Surrogate-model predictions

[ML-predicted r2SCAN+rVV10] Ni(100)/SrZnO₂(001) interface (remark: this method failed a lab check: work of separation): W_sep = 1.9 J/m^2
[ML-predicted r2SCAN+rVV10] Ag₃Sn(001)/CoPt(001) interface: W_sep = 2.9 J/m^2
[ML-predicted r2SCAN+rVV10] Na(100)/TiGa₃(001) interface: W_sep = 1 J/m^2
[ML-predicted r2SCAN+rVV10] InAs(110)/SnF₃(111) interface: W_sep = 0.3 J/m^2
[ML-predicted r2SCAN+rVV10] Mg(0001)/Na₂Se(110) interface (remark: this method failed a lab check: work of separation): W_sep = 0.5 J/m^2
[ML-predicted r2SCAN+rVV10] Ti₂InN(101̄0)/TaN(101̄0) [P6̄m2] interface: W_sep = 2.1 J/m^2
[ML-predicted r2SCAN+rVV10] Ir(100)/Rb₂S₃(110) interface (remark: this method failed a lab check: work of separation): W_sep = 1.6 J/m^2
[ML-predicted r2SCAN+rVV10] Ir₂Si(010)/HfSi₂(010) interface: W_sep = 4.8 J/m^2
[ML-predicted r2SCAN+rVV10] R-3m RbDyS2(0001) on F-43m GaAs(111)A: W_sep = 0.3 J/m^2
[ML-predicted r2SCAN+rVV10] Na(100)/Rh₂S₃(010) interface (remark: this method failed a lab check: work of separation): W_sep = 1.6 J/m^2
[ML-predicted r2SCAN+rVV10] Ba₃P₄(010)/Li₂Te(111) interface: W_sep = 0.6 J/m^2
[ML-predicted r2SCAN+rVV10] P-3m1 Sb2Te(0001) on P63/mmc Re(0001): W_sep = 1.8 J/m^2